README: all listed values are machine-learned estimates of what the stated method would give and should not be cited as calculations or measurements. Some random noise has been added.

Note that the surrogate r2SCAN segregation energy per atom (most stable interface position minus a position inside the semiconductor) for VNi₂ on germanium(100) with interstitial vanadium at the interface (remark: an idealized interface) is -2.4 eV.
Surrogate r2SCAN | Au₂Ga (relaxed from COD 1510410) on silicon(100) with a substitutional P atom at the interface (remark: an idealized interface) | dopant segregation energy (positive if the dopant prefers the semiconductor interior to every interface site) | -0.7 eV
The surrogate r2SCAN number for the segregation energy per dopant atom of a single W interstitial at the interface of SiGe(100) with an overlayer of calcium (remark: an idealized interface) is -1.37 eV.
The entry for the hafnium nitride (rock salt)/silicon(111) heterointerface hosting Be at a site normally held by Si (remark: an idealized interface) records the surrogate r2SCAN energy of segregation (dopant at the optimal interface site minus dopant in the semiconductor) as about -1.5 eV.
This section concerns the C₄₉-TiSi₂/germanium(111) heterointerface hosting substitutional N (remark: an idealized interface), whose segregation energy per dopant atom in surrogate r2SCAN is -3.2 eV.
For the segregation energy (dopant energy at the best interface site minus that inside the semiconductor) for the N_i defect at the iron/germanium(110) interface (remark: an idealized interface), the surrogate r2SCAN value is -2.3 eV.
Next is a single B atom replacing Si where nickel (fcc) meets silicon(100) (remark: an idealized interface), where surrogate r2SCAN puts the segregation energy at about -0.5 eV.
Within the surrogate r2SCAN approximation, the segregation energy (negative when the best interface site is more stable than a site inside the semiconductor) for Bi occupying one Si site at the plane of contact between lanthanum oxide and silicon(100) (remark: an idealized interface; a learned potential made the glass) takes the value -0.1 eV.
System: the Sb-on-Si substitution at the Y₅Ge₃/silicon(100) interface (remark: an idealized interface); functional: surrogate r2SCAN; interface segregation energy (lowest-energy interface site minus semiconductor bulk site): about -0.6 eV.
Turning to the B-on-Si substitution at the interface of Hf₀.₆Mg₀.₄O₁.₆ on silicon(100) (remark: an idealized interface; a learned potential made the glass), the surrogate r2SCAN best-site segregation energy amounts to about -0.1 eV.
For the dopant segregation energy for an interstitial Pd atom at an interface site in the titanium digermanide (C54)/silicon(111) stack (remark: an idealized interface), the surrogate r2SCAN value is -1.6 eV.
[surrogate r2SCAN] The interfacial segregation energy (energy at the preferred interface site, taking the semiconductor interior as zero) for interstitial F at the interface between trimolybdenum silicide and silicon(111) (remark: an idealized interface) is -0.69 eV.
The surrogate r2SCAN energy of segregation (dopant at the optimal interface site minus dopant in the semiconductor) for S on a host lattice site at the buried interface of Hf₅Ge₃ (Mn5Si3 type)-covered silicon(110) (remark: an idealized interface) is about -2.9 eV.
The entry for an interface between Pd₂Ge and SiGe(100) containing Sn on a host lattice site (remark: an idealized interface) records the surrogate r2SCAN segregation energy (best interface site versus semiconductor bulk, negative values favour pile-up) as -0.3 eV.
Going by surrogate r2SCAN, the segregation energy (final minus initial energy as the dopant leaves the semiconductor interior for the best interface site) for Zn on the Si sublattice at the boundary between SiGe(100) and a film of NbIr (relaxed from COD 2310164) (remark: an idealized interface) should be -1.07 eV.
Surrogate r2SCAN | the Hf_i defect at the Ni₄B₃/silicon(100) interface (remark: an idealized interface) | segregation energy | -2.81 eV
The value we adopt for the surrogate r2SCAN interfacial segregation energy (energy at the preferred interface site, taking the semiconductor interior as zero) of substitutional B located at the silicon(111)/bismuth (arsenic type) boundary (remark: an idealized interface) is -0.8 eV.
